Surrogate-model predictions

We ran ML-HSE06 on S on As's site next to interstitial Cu in zinc-blende GaAs and found that its complex binding energy with E_F at mid-gap is -0.3 eV.

We ran ML-HSE06 on the Lu_In-N_P complex in zinc-blende InP and found that its binding energy (positive if they attract) (Lu_In(0) + N_P(0) → Lu_In–N_P(0)) is 0.32 eV.

When a single Li interstitial in the first coordination shell of a single B atom replacing Si in beta-Si3N4 [P63/m] is calculated with estimated HSE06, the binding energy evaluated at the conduction band's bottom is -0.12 eV.

We ran estimated HSE06 on Al at a site normally held by In with one Be atom in place of a host In atom as its nearest neighbour in bixbyite In2O3 and found that its fixed-charge binding energy for Al_In(0) + Be_In(0) → Al_In–Be_In(0) is 0.15 eV.

We ran ML-predicted HSE06 on interstitial Li adjacent to Al occupying one Ti site in anatase (TiO2) and found that its defect-pair binding energy for Al_Ti(0) + Li_i(+1) → Al_Ti–Li_i(+1) is 0.21 eV.

We ran ML-estimated HSE06 on As on B's site next to interstitial Na in h-BN and found that its neutral-state association energy is 1.67 eV.

We ran surrogate HSE06 on Ni at a Zn site next to a C interstitial in wurtzite ZnO [P63mc] and found that its binding energy (attraction positive) for Ni_Zn(0) + C_i(+1) → Ni_Zn–C_i(+1) is 0.53 eV.

We ran ML-predicted HSE06 on Mg occupying one Sn site with Ti substituting for Sn as its nearest neighbour in rutile SnO2 and found that its energy released by the reaction Mg_Sn(0) + Ti_Sn(0) → Mg_Sn–Ti_Sn(0) is 0.7 eV.

When the Mn_Sc-Re_Sc complex in bixbyite Sc2O3 is calculated with ML-HSE06, the binding energy when E_F lies at mid-gap is 0.84 eV.

We ran ML-predicted HSE06 on a N atom occupying an O site paired with a N atom at an interstitial site in monoclinic HfO2 and found that its binding energy (positive if they attract) (between neutral defects) is 2.47 eV.

We ran ML-HSE06 on Zr in place of one Ga atom next to an O atom at an interstitial site in crystalline InGaZnO4, with Ga and Zn ordered in rows and found that its binding energy (positive if they attract) (Fermi level at the valence band's top) is -0.16 eV.

When a Fe_i interstitial beside Fe replacing an Al atom in α-Al2O3 is calculated with ML-HSE06, the complex binding energy with E_F at the valence band's top is -1.31 eV.